These calculated values have been blurred a little, so none is exact

Within approximate HSE06, Zr on Hf's site next to interstitial Li in monoclinic HfO2 (space group P21/c) (remark: some electrons of Zr_Hf–Li_i(0) may be the host's own) is found to have a binding energy of the neutral pair of 0.54 eV. Within approximate HSE06, the Fe_Ga-Mg_Ga complex in hexagonal GaN is found to have an energy gain upon Fe_Ga(0) + Mg_Ga(-1) → Fe_Ga–Mg_Ga(-1) of 0.34 eV. The In_Zn-S_O complex in wurtzite ZnO (space group P63mc) was studied in approximate HSE06, where its energy lowering upon pairing, In_Zn(+1) + S_O(0) → In_Zn–S_O(+1) equals -0.11 eV. Within approximate HSE06, a complex of carbon substituting for silicon and a sodium atom at an interstitial site in α-quartz SiO2 (space group P3221) (remark: C_Si–Na_i can rearrange into a lower defect) is found to have a binding energy for C_Si(+1) + Na_i(+1) → C_Si–Na_i(+2) of -0.28 eV. Within approximate HSE06, zinc in place of one indium atom beside carbon on the oxygen site in cubic In2O3 (remark: C_O–Zn_In(+5) may not be converged; C_O(+6) may not be converged) is found to have a binding energy (positive if they attract) (C_O(+6) + Zn_In(-1) → C_O–Zn_In(+5)) of 3.98 eV. Within approximate HSE06, boron on the aluminum site next to hafnium on the aluminum site in wurtzite AlN is found to have a binding energy associated with B_Al(+1) + Hf_Al(+1) → B_Al–Hf_Al(+2) of -0.49 eV. B on Ge's site next to Si on Ge's site in diamond-cubic Ge (space group Fd-3m) was studied in approximate HSE06, where its neutral-state association energy equals 0.12 eV. Within approximate HSE06, the Si_Sb substitutional defect and one Si atom in place of a host Sb atom side by side in zinc-blende GaSb (space group F-43m) is found to have a binding energy (positive if they attract) (Si_Sb(-1) + Si_Sb(-1) → Si_Sb–Si_Sb(-2)) of -0.59 eV. Phosphorus replacing a silicon atom beside lanthanum replacing a hafnium atom in hafnon, HfSiO4 was studied in approximate HSE06, where its neutral binding energy equals 7.22 eV. The nearest-neighbour pair of an interstitial C atom and one N atom in place of a host C atom in cubic diamond (C) was studied in approximate HSE06, where its equilibrium binding energy at mid-gap equals 5.1 eV. Within approximate HSE06, the B_Ge substitutional defect as a nearest neighbour of one B atom in place of a host Si atom in zinc-blende SiGe (space group F-43m) (an ordered alloy) (remark: B_Si(-1) can rearrange into a lower defect) is found to have a complex binding energy with E_F at mid-gap of -0.77 eV. Within approximate HSE06, a V_Zn vacancy next to interstitial H in zinc-blende ZnSe (remark: the host may rearrange around v_Zn–H_i(+1)) is found to have a complex binding energy for total charge +1 of 1.43 eV. Within approximate HSE06, substitutional W on the Hf site paired with a single Y atom replacing Zr at nearest-neighbour distance in HfZrO4 (space group Pc) (an ordered alloy) is found to have a pair binding energy (W_Hf(+1) + Y_Zr(-1) → W_Hf–Y_Zr(0)) of 0.58 eV. Within approximate HSE06, O substituting for Se next to a Ta_W substitution in 2H-WSe2 is found to have a binding energy with the Fermi level at the valence band's top of 0.49 eV. Al substituting for Si next to O on the C sublattice in 3C-SiC was studied in approximate HSE06, where its pair binding energy for a Fermi level at mid-gap equals 2.02 eV. Within approximate HSE06, one C atom in place of a host O atom with one Ca atom in place of a host Al atom as its nearest neighbour in alpha-Al2O3 is found to have an association energy for C_O(0) + Ca_Al(-1) → C_O–Ca_Al(-1) of -0.74 eV. Within approximate HSE06, a Se_P substitution next to selenium substituting for phosphorus in zinc-blende InP is found to have a neutral-state association energy of 0.19 eV. Within approximate HSE06, a nearest-neighbor pair of interstitial H and substitutional S on the O sublattice in beta-Ga2O3 (space group C2/m) is found to have an energy gain upon S_O(+2) + H_i(+1) → S_O–H_i(+3) of -0.46 eV. Substitutional Ge on the Zr sublattice beside Ca on the Zr site in monoclinic ZrO2 was studied in approximate HSE06, where its stabilization energy of the pair in Ca_Zr(-2) + Ge_Zr(-2) → Ca_Zr–Ge_Zr(-4) equals -0.46 eV. Within approximate HSE06, zinc replacing a gallium atom paired with a gallium vacancy in crystalline InGaZnO4, with Ga and Zn ordered in rows (remark: the host may rearrange around Zn_Ga–v_Ga(+2); Zn_Ga–v_Ga(+2) has rearranged away from the named sites; the host may rearrange around v_Ga(0); v_Ga can rearrange into a lower defect) is found to have a defect-pair binding energy for Zn_Ga(+1) + v_Ga(0) + h⁺ → Zn_Ga–v_Ga(+2) of 1.6 eV. The Ga_Si-Na_i complex in silicon was studied in approximate HSE06, where its binding energy (positive if they attract) (between neutral defects) equals 1.15 eV. A nearest-neighbor pair of a missing B atom and As in place of one B atom in zinc-blende BAs was studied in approximate HSE06, where its E_B (neutral) equals 3.31 eV. Within approximate HSE06, Ge on Y's site next to N on O's site in cubic Y2O3 (space group Ia-3) is found to have a binding energy of the complex formed via Ge_Y(+1) + N_O(0) → Ge_Y–N_O(+1) of 1.35 eV. Yttrium replacing a lanthanum atom paired with interstitial oxygen in hexagonal La2O3 was studied in approximate HSE06, where its pair binding energy for a Fermi level at mid-gap equals 0.66 eV.